crystal & space group & system & functional & ionization energy [eV] \\
\hline
Mg$_{3}$AsON$_{3}$ & Pmn2$_{1}$ & (010) facet & ML-r²SCAN+rVV10 & 4.60 \\
BaSb$_{4}$O$_{11}$ & P6$_{3}$22 & (20$\bar{2}$1) facet & ML-r2SCAN & 6.52 \\
Ba4As2Te & Pnma & (011) surface & ML-r2SCAN & 2.84 \\
Cu$_{2}$HgTiS$_{4}$ & P$\bar{4}$2m & (001) facet & ML-r²SCAN+rVV10 & 5.23 \\
BaSrCu$_{4}$Te$_{4}$ & P2$_{1}$/m & (100) facet & ML-r2SCAN & 3.53 \\
Zn$_{2}$Mg$_{5}$Se$_{8}$O$_{22}$F$_{2}$ & C2/m & (110) facet & ML-r2SCAN & 6.73 \\
B$_{16}$MoTe$_{8}$Se$_{31}$ & Cm & (010) facet & ML-r2SCAN & 5.22 \\
CsPaWN4 & P63 & (11-20) surface & ML-r²SCAN+rVV10 & 4.22 \\
Sc$_{6}$MoO$_{12}$ & R$\bar{3}$ & (0001) facet & ML-r2SCAN & 6.94 \\
calcium selenide & Pa$\bar{3}$ & (100) facet & ML-r²SCAN+rVV10 & 5.15 \\
MgInSiN$_{3}$ & P6$_{1}$ & (10$\bar{1}$1) facet & ML-r2SCAN & 4.51 \\
Rb$_{2}$Mg$_{4}$GeTe$_{7}$ & Pnma & (100) facet & ML-r²SCAN+rVV10 & 4.56 \\